Crystal	Symmetry	System	Functional	Remark	Result
amorphous Si0.53Ta0.42Al0.05O2.185	-	-	ML-r2SCAN	a learned potential made the glass	per-atom formation energy -2.94 eV/atom
HfZr3N4	Pm-3m	-	ML-PBEsol	-	electron-phonon resistivity at 300 K 11.8 uOhm cm
film of Cc Ga2Se3(010) on Fd-3m ZnAl2O4(110)	-	-	ML-r²SCAN+rVV10	this method failed a lab check	W_sep 1.07 J m⁻²
amorphous Si0.68Sc0.26La0.06O1.84	-	-	ML-HSE06	a learned potential made the glass	estimated E_gap (incl. tail states) 5.70 eV
alpha-sodium vanadium oxyphosphate	-	-	ML-r²SCAN+U and HSE06	-	low-frequency dielectric constant 11.6
Zn3MoO6	R3	(0001) surface, from the bulk band edges	ML-HSE06	-	IP 7.47 eV
SrSi2O5	P-1, triclinic	-	ML-r2SCAN	-	low-frequency dielectric constant 9.3
amorphous Al24P34Ti42	-	-	ML-r2SCAN	a learned potential made the glass; the modulus is about 15% above a fully relaxed glass's	elastic modulus (E) 142 GPa
TaFeSn	F-43m, cubic	-	ML-HSE06	-	estimated E_gap 0.00 eV
Nd2Hf2TaFeO11	Immm, orthorhombic	(114) surface plane	ML-r²SCAN+U	-	specific surface energy 1.29 J m⁻²
Nb3Cu9Ge2Te3Se8S3	Cm, monoclinic	-	ML-r2SCAN	-	low-frequency dielectric constant 9.6
LiMgAsS4·H2S	Pna21, orthorhombic	-	ML-r²SCANh	without LO-TO splitting	top zone-centre optical mode 2397 1/cm
C4H2Cl2O3	P-4m2	-	ML-r²SCAN+rVV10	-	effective mass of a hole (m*h) 6.0 m_0
InxGa1−xAs (x = 0.5)/AlxGa1−xAs (x = 0.25) heterostructure on GaAs(001)	-	-	ML-HSE06 + spin-orbit coupling	this method failed a lab check	CBM of Al0.25Ga0.75As relative to In0.5Ga0.5As 0.54 eV
Na3Ca2US6	C2/m	S vacancy, in the growth that favours it most	ML-r²SCAN+rVV10 with HSE06 band edges	further charges may be stable	defect formation energy E^f for a mid-gap Fermi level 1.32 eV
InGa7Sb8	F-43m	In migration by the interstitial mechanism, charge: 3, path: the easiest	ML-r²SCAN+rVV10 on a learned potential's paths	-	migration energy 0.71 eV
barium molybdate(VI)	I41/a, tetragonal	point defect Ti_{Mo}	ML-r²SCAN with HSE06 band edges	further charges may be stable	(-1/0) charge transition level above the VBM 2.31 eV
Ta6CrGa2	P-62m, hexagonal	-	ML-r2SCAN	-	shear elastic modulus 89 GPa
SrPt3Al9	R32	-	ML-r2SCAN	-	Drude plasma frequency 3.28 eV
Zn4H11C8IO	C2, monoclinic	-	ML-r²SCAN+rVV10	-	effective mass of electrons 1.17 m_0
NbNi6Cu5	Cmmm	Cu and Nb on each other's sites, charge: 0	ML-r2SCAN	-	total energy change on exchanging the positions of two nearby atoms 0.03 eV
LaZn on ZnO(10-10)	-	-	ML-r²SCAN with HSE06 band edges	this method failed a lab check	electron injection barrier -0.33 eV
P-3m1 Sb2Te(0001)/F-43m ZnS(111)B interface, coincidence cell 3	-	-	ML-r²SCAN+rVV10 with HSE06 band edges	this method failed a lab check	electron injection barrier 2.26 eV
U2O2Te	I4/mmm, tetragonal	-	ML-r2SCAN	-	ΔEf -2.78 eV/atom